Estimates for ideal, clean interfaces

AgMg(110) bonded to rutile-type GeO2(101) by ML-predicted r2SCAN+rVV10 (remark: this method failed a lab check: a work of adhesion's change between two substrates) → work of separation 2.67 J/m^2
P63/mmc Ta4AlC3(0001) on 4H SiC(0001)B by ML-predicted r2SCAN+rVV10 (remark: this method failed a lab check: work of separation) → work of separation 5.47 J/m^2
Pm-3m YZn(111) on F-43m BeS(110) by ML-predicted r2SCAN+rVV10 (remark: this method failed a lab check: work of separation) → work of separation 0.94 J/m^2
Ag(111) bonded to Al-terminated Ti3AlC2(0001) by ML-predicted r2SCAN+rVV10 (remark: this method has passed no lab check, and failed one on pairs that react) → work of separation 2.43 J/m^2
Cmcm HfGe2(010) on P63/mmc Pt2Si3(10-10) by ML-predicted r2SCAN+rVV10 → work of separation 2.39 J/m^2
tetragonal CoSn2(110) on top of tetragonal Mn2Au(103) by ML-predicted r2SCAN+rVV10 → work of separation 2.18 J/m^2
δ-NbN(100) on top of cubic CaSe(100) by ML-predicted r2SCAN+rVV10 (remark: this method failed a lab check: work of separation) → work of separation 0.68 J/m^2
F-43m GaP(100) on Pm-3m KMgF3(100) by ML-predicted r2SCAN+rVV10 → work of separation 0.7 J/m^2
bcc Nb(111) on top of cubic AlAs(100) by ML-predicted r2SCAN+rVV10 (remark: this method failed a lab check: work of separation) → work of separation 3.33 J/m^2
CuAu(101) bonded to Y2Si2O7(110) by ML-predicted r2SCAN+rVV10 (remark: this method failed a lab check: a work of adhesion's change between two substrates) → work of separation 0.89 J/m^2
fcc Al(100) on top of rhombohedral MgB9N(0001) by ML-predicted r2SCAN+rVV10 (remark: this method failed a lab check: work of separation) → work of separation 2.16 J/m^2
orthorhombic Ru4Si3(001) on top of orthorhombic KO(110) by ML-predicted r2SCAN+rVV10 (remark: this method failed a lab check: work of separation) → work of separation 2.09 J/m^2
B2 YAg(111) on top of cubic KCl(100) by ML-predicted r2SCAN+rVV10 (remark: this method failed a lab check: work of separation) → work of separation 0.58 J/m^2
orthorhombic Pt2Ge3(100) on top of orthorhombic Al2TiO5(010) by ML-predicted r2SCAN+rVV10 (remark: this method failed a lab check: work of separation) → work of separation 0.89 J/m^2
trigonal CaMg2Sb2(0001) on top of cubic GeTe(111) by ML-predicted r2SCAN+rVV10 → work of separation 0.51 J/m^2
P63mc CdS(10-10) on P-421m BaS3(101) by ML-predicted r2SCAN+rVV10 → work of separation 0.57 J/m^2
cubic YSe(100) on top of bcc Li(110) by ML-predicted r2SCAN+rVV10 → work of separation 0.72 J/m^2
orthorhombic Sr2Si(010) on top of trigonal ZrS2(0001) by ML-predicted r2SCAN+rVV10 → work of separation 1.23 J/m^2
orthorhombic PtGe(001) on top of tetragonal Mn2Au(001) by ML-predicted r2SCAN+rVV10 → work of separation 2.83 J/m^2
hexagonal PtSn(10-10) on top of orthorhombic IrSi(010) by ML-predicted r2SCAN+rVV10 → work of separation 2.17 J/m^2
trigonal Sm2O2Se(01-11) on top of monoclinic Bi2Se3O10(100) by ML-predicted r2SCAN+rVV10 → work of separation 0.83 J/m^2
β′-TaRu(110) on top of rhombohedral RbLaO2(10-14) by ML-predicted r2SCAN+rVV10 (remark: this method failed a lab check: work of separation) → work of separation 1.36 J/m^2
P63/mmc Ru(10-11) on Fm-3m DyH2(111) by ML-predicted r2SCAN+rVV10 → work of separation 3.19 J/m^2
cubic Sc3InN(100) on top of hexagonal Nb4AlC3(0001) by ML-predicted r2SCAN+rVV10 → work of separation 2.99 J/m^2